Calculated results with some random noise added

approximate HSE06 gives yttrium at a calcium site beside substitutional lanthanum on the calcium sublattice in fluorite CaF2 a binding energy (positive if they attract) (La_Ca(+1) + Y_Ca(+1) → La_Ca–Y_Ca(+2)) of -0.58 eV.
approximate HSE06 gives a complex of C substituting for Si and a Na atom at an interstitial site in silicon (remark: the host may rearrange around C_Si–Na_i(-1)) a binding energy of the complex formed via C_Si(0) + Na_i(+1) + 2 e⁻ → C_Si–Na_i(-1) of -0.18 eV.
approximate HSE06 predicts that an extra H atom between lattice sites in the first coordination shell of Si occupying one Hf site in polar orthorhombic HfO2 has a binding energy for all-neutral constituents of 1.13 eV.
approximate HSE06 predicts that the nearest-neighbour configuration of one In atom in place of a host Ga atom and Li occupying one Ga site in wurtzite GaN has a Fermi-level-dependent binding energy at the conduction band's bottom of 0.04 eV.
approximate HSE06 gives S replacing an As atom next to a Ga vacancy in CuAu-I ordered InGaAs2 (P-4m2) (an ordered alloy) (remark: S_As–v_Ga(0) may not be converged; v_Ga can rearrange into a lower defect) an energy released by the reaction S_As(+1) + v_Ga(-1) → S_As–v_Ga(0) of 0.98 eV.
approximate HSE06 predicts that Cl on S's site next to Cl on S's site in bulk 2H-WS2 has a binding energy of the pair in charge state +1 of 0.09 eV.
approximate HSE06 predicts that Mg on Zn's site next to a vacancy of Zn in wurtzite ZnO (P63mc) has a pair binding energy at total charge 0 of 0.24 eV.
approximate HSE06 gives the 1NN complex of P at a site normally held by Ge with substitutional Bi on the Ge site in α-Ge a defect-pair binding energy for Bi_Ge(+1) + P_Ge(+1) + 2 e⁻ → Bi_Ge–P_Ge(0) of 0.55 eV.
approximate HSE06 predicts that a Ga_Zn substitution paired with a vacant O site in InGaZnO4 (P2/m) (an ordered alloy) has a binding energy (positive if they attract) (Fermi level at mid-gap) of -0.92 eV.
approximate HSE06 predicts that a chlorine atom occupying an oxygen site next to substitutional fluorine on the oxygen sublattice in m-ZrO2 has a binding energy of the -2 complex of 0.09 eV.
approximate HSE06 gives Ge in place of one La atom paired with a H interstitial in A-type La2O3 (remark: the host may rearrange around Ge_La–H_i(0)) a binding energy with pair and constituents neutral of 3.25 eV.
approximate HSE06 gives a complex of fluorine at an oxygen site and fluorine on the oxygen site in α-Al2O3 a complex binding energy with E_F at the conduction band's bottom of 1.12 eV.
approximate HSE06 predicts that the Ti-on-Mo substitution directly beside one C atom in place of a host S atom in molybdenite (MoS2) (P63/mmc) has a binding energy when E_F lies at the valence band's top of 0 eV.
approximate HSE06 predicts that a nearest-neighbor pair of substitutional Te on the P sublattice and Si substituting for Ga in zinc-blende GaP has a binding energy (positive if they attract) (between neutral defects) of 1.02 eV.
approximate HSE06 gives the Ge-on-Si substitution and one S atom in place of a host O atom side by side in α-quartz SiO2 (remark: the host may rearrange around Ge_Si–S_O(-2)) a binding energy of the pair in charge state -2 of 2.04 eV.
approximate HSE06 predicts that As on Si's site next to Ga on Si's site in 4H-SiC (P63mc) has a binding energy (positive if they attract) (between neutral defects) of 2.93 eV.
approximate HSE06 gives arsenic at a gallium site next to an indium atom occupying a gallium site in zinc-blende GaAs a binding energy for As_Ga(+2) + In_Ga(0) → As_Ga–In_Ga(+2) of 0.48 eV.
approximate HSE06 predicts that Zr on Y's site next to a vacancy of O in cubic Y2O3 (Ia-3) has a stabilization energy of the pair in Zr_Y(0) + v_O(0) → Zr_Y–v_O(0) of 0.4 eV.
approximate HSE06 gives a vacancy on the O sublattice and Ga at a site normally held by Ge side by side in rutile GeO2 (P42/mnm) a binding energy (positive if they attract) (Fermi level at mid-gap) of 0.9 eV.
approximate HSE06 gives a complex of Si on the Al site and a H atom at an interstitial site in zinc-blende AlAs (F-43m) a complex binding energy for total charge 0 of 1.11 eV.
approximate HSE06 gives an O interstitial beside substitutional B on the Si sublattice in zinc-blende SiGe (F-43m) (an ordered alloy) (remark: B_Si(-1) can rearrange into a lower defect) a binding energy (positive if they attract) (Fermi level at the conduction band's bottom) of 0.21 eV.
approximate HSE06 predicts that the Al-on-Hf substitution as a nearest neighbour of F occupying one O site in Hf0.5Zr0.5O2 in hafnia's polar orthorhombic form, with Hf and Zr in alternate (001) planes has a binding energy (positive if they attract) (Al_Hf(0) + F_O(+1) → Al_Hf–F_O(+1)) of -0.14 eV.
approximate HSE06 predicts that an interstitial H atom and the Sn monovacancy on neighbouring sites in α-SnO has a binding energy (positive if they attract) (v_Sn(-2) + H_i(+1) → v_Sn–H_i(-1)) of 1.59 eV.
approximate HSE06 predicts that Mg on C's site next to O on C's site in diamond has an energy lowering upon pairing, Mg_C(+1) + O_C(+1) → Mg_C–O_C(+2) of 4.56 eV.
approximate HSE06 gives substitutional Mg on the B site as a nearest neighbour of Si at a site normally held by B in cubic BN a Fermi-level-dependent binding energy at mid-gap of 0.33 eV.
approximate HSE06 gives a complex of aluminum substituting for tin and antimony on the tin site in rutile SnO2 (P42/mnm) an energy released by the reaction Al_Sn(-1) + Sb_Sn(+1) → Al_Sn–Sb_Sn(0) of 0.52 eV.
approximate HSE06 gives a complex of a N_O substitution and Sr at a La site in rhombohedral perovskite LaAlO3 a E_B (neutral) of 0.86 eV.
approximate HSE06 gives the first-neighbour pair formed by a single C atom replacing O and the Sn_Ga substitutional defect in β-Ga2O3 (C2/m) a binding energy of the complex formed via C_O(0) + Sn_Ga(+1) → C_O–Sn_Ga(+1) of 0.06 eV.